Q: What does ML-r2SCAN+rVV10 give for the Cu (100)/ML HfSe₂ junction?
A: The unrelaxed work of adhesion is 0.94 J/m2.

Task: estimate the ML-r2SCAN+rVV10 result for amorphous Nb₀.₄₄Hf₀.₃Lu₀.₁₄B₀.₁₂OxNy (N/(N+O) = 0.29) (remark: a learned potential made the glass).
Answer: E-modulus 125 GPa

Task: estimate the ML-r2SCAN+rVV10 result for Ag₂CuVTe₄ (P4̄2m).
Answer: electron band mass 3.1 m_0

Q: What does ML-HSE06 give for Tb₂ZrGe₂Se₇ (I4₁/amd)?
A: The electronic part of the relative permittivity (εel) is 11.6.

Q: What does ML-r²SCAN give for amorphous Zn₀.₃₉In₀.₂₇Sn₀.₂Al₀.₁₄O₁.₄₀₅ (remark: a learned potential made the glass)?
A: The static relative permittivity is 14.0.

Q: What does ML-r²SCAN give for Sc₂Ti₆Cl₇ (Fm3̄m)?
A: The G is 20.7 GPa.

Task: estimate the ML-r²SCAN result for Ba₄InSb (R3̄m).
Answer: Drude plasma energy ħΩ_p 1.06 eV

Task: estimate the ML-r²SCAN result for the (111) surface of PdNbGa4 (F-43m).
Answer: specific surface energy 1.01 J/m2

Q: What does ML-r2SCAN+rVV10 give for the Pt (001)/Mo₂N (001) interface (remark: this method failed a lab check)?
A: The separation work is 4.17 J/m2.

Task: estimate the ML-r²SCAN result for the (110) surface plane of ZrTi₅Rh₆ (Cmmm).
Answer: work function Φ 3.83 eV

Task: estimate the ML-r2SCAN+rVV10 result for a Mg (101̄1) (P6₃/mmc)/WSi₂ (001) (I4/mmm) junction (remark: this method failed a lab check).
Answer: ideal work of separation (W_sep) 2.35 J/m2

Q: What does ML-r2SCAN+rVV10 give for bilayer Zr2SAsTe2 (remark: this method failed a lab check)?
A: The work of adhesion (Wad) is 0.379 J/m2.